Surrogate-model predictions

Within ML-predicted hybrid DFT (HSE06), F on O's site next to interstitial Be in monoclinic HfO2 (P21/c) is found to have a pair binding energy (Fermi level at the host's own trapped hole's level, energy released on pairing) of -0.45 eV.

Within surrogate hybrid DFT (HSE06), the Zr–O complex (Zr_{Mo}–O_{S}) in 2H-molybdenum(IV) sulfide (P6_3/mmc) is found to have a pair binding energy (O_{S} (q = 0) + Zr_{Mo} (q = -2) ⇌ (O_{S}-Zr_{Mo}) (q = -2), energy released on pairing) of 0.38 eV.

La on Sn's site next to Zr on Sn's site in α-SnO (P4/nmm) was studied in ML-hybrid DFT (HSE06), where its pair binding energy (La_{Sn} (q = +1) + Zr_{Sn} (q = 0) ⇌ (La_{Sn}-Zr_{Sn}) (q = +1), energy released on pairing) equals 0.08 eV.

Within ML-estimated hybrid DFT (HSE06), the S–Mo complex (S_{O}–Mo_{In}) in bixbyite indium sesquioxide (Ia-3) is found to have a pair binding energy (Mo_{In} (q = +3) + S_{O} (q = 0) ⇌ (Mo_{In}-S_{O}) (q = +3), energy released on pairing) of 0.06 eV.

The F–B complex (F_{As}–B_{Ga}) in CuAu-type In0.5Ga0.5As (compositionally ordered alloy) was studied in ML-estimated hybrid DFT (HSE06), where its pair binding energy (B_{Ga} (q = 0) + F_{As} (q = 0) ⇌ (B_{Ga}-F_{As}) (q = 0), energy released on pairing) equals 0.37 eV.

Li on Be's site next to Si on O's site in wurtzite BeO (P63mc) was studied in surrogate hybrid DFT (HSE06), where its pair binding energy (Li_{Be} (q = -1) + Si_{O} (q = +2) ⇌ (Li_{Be}-Si_{O}) (q = +1), energy released on pairing) equals 2.45 eV.

Within surrogate hybrid DFT (HSE06), Si on C's site next to interstitial F in 3C-SiC (F-43m) is found to have a pair binding energy (Fermi level in the middle of the gap, energy released on pairing) of 0.82 eV.

Ba on Ga's site next to interstitial Ni in zinc-blende GaAs (F-43m) was studied in ML-hybrid DFT (HSE06), where its pair binding energy (Ba_{Ga} (q = 0) + Ni_{i} (q = +1) ⇌ (Ba_{Ga}-Ni_{i}) (q = +1), energy released on pairing) equals 0.67 eV.

Within ML-hybrid DFT (HSE06), F on O's site next to P on O's site in α-quartz SiO2 (P3221) is found to have a pair binding energy (neutral pair from neutral constituents, energy released on pairing) of 4.31 eV.

Interstitial Cu next to interstitial H in wurtzite GaN (P63mc) was studied in ML-predicted hybrid DFT (HSE06), where its pair binding energy (Cu_{i} (q = +1) + H_{i} (q = -1) ⇌ (Cu_{i}-H_{i}) (q = 0), energy released on pairing) equals 1.28 eV.

Within estimated hybrid DFT (HSE06), the Zn–N complex (Zn_{i}–N_{i}) in monoclinic IGZO (P2/m) (compositionally ordered alloy) is found to have a pair binding energy (N_{i} (q = +1) + Zn_{i} (q = +2) ⇌ (N_{i}-Zn_{i}) (q = +3), energy released on pairing) of -0.27 eV.

The Ti–Lu complex (Ti_{Zn}–Lu_{Zn}) in B4 zinc(II) oxide was studied in estimated hybrid DFT (HSE06), where its pair binding energy (Lu_{Zn} (q = +1) + Ti_{Zn} (q = +1) ⇌ (Lu_{Zn}-Ti_{Zn}) (q = +2), energy released on pairing) equals -0.4 eV.

The vacancy–Nb complex (V_{Al}–Nb_{Al}) in sapphire (aluminium oxide) was studied in estimated hybrid DFT (HSE06), where its pair binding energy (Nb_{Al} (q = 0) + V_{Al} (q = -3) ⇌ (Nb_{Al}-V_{Al}) (q = -3), energy released on pairing) equals 0.47 eV.

A vacancy of Si next to interstitial Co in diamond cubic Si (Fd-3m) was studied in ML-predicted hybrid DFT (HSE06), where its pair binding energy (Fermi level at the conduction band minimum, energy released on pairing) equals 2.01 eV.

The vacancy–La complex (V_{Ga}–La_{Ga}) in beta-gallia (C2/m) was studied in estimated hybrid DFT (HSE06), where its pair binding energy (Fermi level at the host's own trapped hole's level, energy released on pairing) equals 0.52 eV.

The Ni–C complex (Ni_{i}–C_{O}) in anatase titania (I4_1/amd) was studied in ML-estimated hybrid DFT (HSE06), where its pair binding energy (neutral pair from neutral constituents, energy released on pairing) equals 1.03 eV.